Estimates, from a fitted model

For each compound: ML-estimated volume per atom [Å³]; ML-estimated formation enthalpy [eV per atom]; ML-estimated volume modulus [GPa]; ML-estimated highest optical phonon frequency [THz]; ML-estimated Young's modulus [GPa]
germanium carbide (GeC), 11.92 0.12 198 23 370
Br₃K₄MnO₂Rb, 27.6 -1.85 22.6 12 28
K₁.₉Li₀.₁NaAlF₆ (No. 225), 13.20 -3.51 49.6 18 71
CoAlO₃, 8.56 -2.36 237 22 360
PtOs, 14.34 0.07 329 5.3 430
PbSe₀.₉₆S₀.₀₄, 28.6 -0.50 52 1.5 67
V₂DyAgH₄O₉, 11.30 -1.96 69 64 63
MgNa₄P₂, 25.4 -0.56 28.1 11 36
Cr₅Y₃O₁₂ (No. 217), 11.22 -3.00 194 22 240
CuCaTe₂O₆, 15.06 -1.61 48.8 24 67
CuAs3, 21.1 -0.03 68 8.0 90
WCo₂Ba₃O₉, 13.38 -2.48 128 23 160
MgLaSi₂, 21.7 -0.58 74 12 130
Ce₂Al₂Ge, 24.2 -0.71 69 9.5 100
MgGdO, 17.03 -2.16 91 12 130
Cu₃Rb₂H₁₀Se₃O₁₈, 11.79 -1.09 29.7 76 39